Estimates, from a fitted model

Table. ML-estimated lattice constant a [Å].
F-43m LiScGe, 6.41
P42/mnm Nb2FeSe6, 3.908
R3 As4N3I11, 10.02
P-62m S6FeSb2, 6.56
P4/nmm NdZnSbS, 4.272
Pm-3m WTa, 3.089
R-3m SrMgF6, 6.193
P63/mmc NbO0.2Fe1.8, 5.415